Within ML-r2SCAN, AgAuIn2O4 (P4212, No. 90) is found to have a plasma energy ħω_p (r2SCAN) of 0.55 eV.
Li2FeGeBPt4 (R3m) was studied in ML-r2SCAN, where its plasma energy ħω_p (r2SCAN) equals 3.44 eV.
Pt14CuAl (P-6m2, No. 187) was studied in ML-r2SCAN, where its Drude plasma energy ħΩ_p equals 5.12 eV.
Sc2Zn16Ni19Ag3 (Pmc21) was studied in ML-r2SCAN, where its Drude plasma energy ħΩ_p equals 3.51 eV.
ScTa2S4 (Pm) was studied in ML-r²SCAN+rVV10, where its Drude plasma energy ħΩ_p equals 1.81 eV.
Within ML-r2SCAN, Ca4LaEuIn7Pd (P4/mmm, No. 123) is found to have a Drude plasma energy ħΩ_p of 3.84 eV.
Within ML-r2SCAN, La2Pr5Ga4 (Fmmm, No. 69) is found to have a Drude plasma energy ħΩ_p of 2.03 eV.
Within ML-r2SCAN, HfTi5C5 (C2/m, No. 12) is found to have a Drude plasma energy ħΩ_p of 3.16 eV.